Learned estimates of DFT results for possibly hypothetical materials.

ML-r2SCAN gives RuO2 on BAs(001) an interfacial energy γ of -2.46 J m-2.

ML-r2SCAN predicts that ZrNi on Si(001), with segregated Sr has an interfacial energy γ of -0.19 J m-2.

ML-r2SCAN predicts that PtGe$_2$/Ge(111) has an interfacial energy γ of 0.69 J m-2.

ML-r2SCAN predicts that Ni3Sb on GaSb(110) has an interfacial energy γ of 0.54 J m-2.

ML-r2SCAN predicts that Nb3Sn on InGaAs2(001) has an interfacial energy γ of 0.36 J m-2.

ML-r2SCAN gives ScRh on Si(110), with segregated N an interfacial energy γ of -0.10 J m-2.

ML-r2SCAN gives Pt7Cu on GaAs(001) an interfacial energy γ of -0.18 J m-2.

ML-r2SCAN gives ScGe on GaN(0001) an interfacial energy γ of 0.08 J m-2.

ML-r2SCAN predicts that YSe/ZnO(0001) has an interfacial energy γ of -3.12 J m-2.

ML-r2SCAN predicts that Pd$_2$Ga/Ga$_2$AsSb(110) has an interfacial energy γ of 0.58 J m-2.

ML-r2SCAN gives GdB$_2$/CdZnTe$_2$(110) an interfacial energy γ of 0.25 J m-2.

ML-r2SCAN gives ZrGe$_2$/H-terminated diamond(001) an interfacial energy γ of 1.43 J m-2.

ML-r2SCAN gives TaRu/β-Ga$_2$O$_3$(100) an interfacial energy γ of -0.55 J m-2.

ML-r2SCAN gives PtSn$_4$/H-terminated diamond(111) an interfacial energy γ of -0.42 J m-2.

ML-r2SCAN gives YGe/F-terminated diamond(110) an interfacial energy γ of -5.06 J m-2.

ML-r2SCAN gives FeCo2Si on SiGe(001) an interfacial energy γ of 2.18 J m-2.

ML-r2SCAN predicts that the ErH2/CdZnTe2(001) interface has an interfacial energy γ of -0.21 J m-2.

ML-r2SCAN predicts that ZrVSi/InGaAs$_2$(110) has an interfacial energy γ of 0.27 J m-2.

ML-r2SCAN predicts that Tl on AlGaN2(0001) has an interfacial energy γ of 1.60 J m-2.

ML-r2SCAN predicts that TaRh$_3$/ZnO(10-10) has an interfacial energy γ of 1.63 J m-2.

ML-r2SCAN gives Re3B on InAlP2(001) an interfacial energy γ of 1.53 J m-2.

ML-r2SCAN gives Zr$_5$Pb$_3$/c-BN(001) an interfacial energy γ of 2.91 J m-2.

ML-r2SCAN gives PdSn/6H-SiC(0001) an interfacial energy γ of 1.67 J m-2.

ML-r2SCAN gives LaSe/InAs(001) an interfacial energy γ of 0.18 J m-2.

ML-r2SCAN gives VPd$_3$/AlGaAs$_2$(001) an interfacial energy γ of 0.27 J m-2.

ML-r2SCAN predicts that CuGa$_2$/Si(110) has an interfacial energy γ of 0.78 J m-2.

ML-r2SCAN gives ScNiGa$_2$/AlN(0001) an interfacial energy γ of 1.64 J m-2.

ML-r2SCAN gives ScB2 on ZnO(000-1) an interfacial energy γ of -3.85 J m-2.

ML-r2SCAN predicts that Lu on ZnS(001) has an interfacial energy γ of -3.68 J m-2.

ML-r2SCAN gives CaSi/CdTe(110) an interfacial energy γ of -0.94 J m-2.

ML-r2SCAN predicts that ErBi on AlGaN2(0001) has an interfacial energy γ of 0.48 J m-2.

ML-r2SCAN gives In/AlGaSb$_2$(001) an interfacial energy γ of 0.22 J m-2.